Rough figures, taken from calculations and perturbed at random

beta-gallium oxide, Fe–Cl defect pair (FeGa–ClO) / approximate HSE06 hybrid DFT / binding energy (positive if they attract) (Cl_O(+1) + Fe_Ga(0) → Cl_O–Fe_Ga(+1)): -0.04 eV
aluminum nitride, S–Be defect pair (SN–BeAl) / approximate HSE06 hybrid DFT / binding energy (positive if they attract) (Be_Al(-1) + S_N(+1) → Be_Al–S_N(0)): 1.55 eV
hafnon (hafnium silicate), Y–Al defect pair (YHf–AlSi) / approximate HSE06 hybrid DFT (remark: the host may rearrange around Al_Si–Y_Hf(+1)) / binding energy (positive if they attract) (Fermi level at the valence band's top): 0.43 eV
cubic Y2O3 in Ia-3, Ca on Y's site next to Ge on Y's site / approximate HSE06 hybrid DFT (remark: some electrons of Ca_Y–Ge_Y(-3) may be the host's own; some electrons of Ge_Y(-2) may be the host's own) / binding energy (positive if they attract) (Ca_Y(-1) + Ge_Y(-2) → Ca_Y–Ge_Y(-3)): -0.47 eV
rutile titanium dioxide, H–H defect pair (H_i–H_i) / approximate HSE06 hybrid DFT (remark: sensitive to the host's soft mode) / binding energy (positive if they attract) (between neutral defects): -0.03 eV
gold, migration of the C interstitial / approximate r2SCAN meta-GGA / migration barrier (in all three dimensions): 0.52 eV
diamond cubic Si in Fd-3m, Ga on Si's site next to interstitial Ni / approximate HSE06 hybrid DFT / binding energy (positive if they attract) (Fermi level at the conduction band's bottom): -0.06 eV
Al2O3 in C2/m, S migration by the interstitial mechanism, θ-phase, charge 0 / approximate r2SCAN meta-GGA / migration barrier (along [0 1 0]): 0.08 eV
scandium oxide in No. 206, migration of the K interstitial, bixbyite, q = +1 / approximate r2SCAN meta-GGA / migration barrier (in all three dimensions): 1.88 eV
monoclinic zirconia, vacancy–Ti defect pair (VZr–TiZr) / approximate HSE06 hybrid DFT (remark: the host may rearrange around Ti_Zr–v_Zr(0); Ti_Zr–v_Zr can rearrange into a lower defect; the host may rearrange around v_Zr(0); v_Zr can rearrange into a lower defect) / binding energy (positive if they attract) (Ti_Zr(0) + v_Zr(0) → Ti_Zr–v_Zr(0)): 0.11 eV
gallium nitride, Mn–Be defect pair (MnGa–BeGa) / approximate HSE06 hybrid DFT / transition level below conduction band (+1/0): 2.55 eV
m-hafnium oxide, Mg–Mg defect pair (MgHf–MgHf) / approximate HSE06 hybrid DFT (remark: the host may rearrange around Mg_Hf–Mg_Hf(-1)) / binding energy (positive if they attract) (Mg_Hf(-1) + Mg_Hf(0) → Mg_Hf–Mg_Hf(-1)): 1.36 eV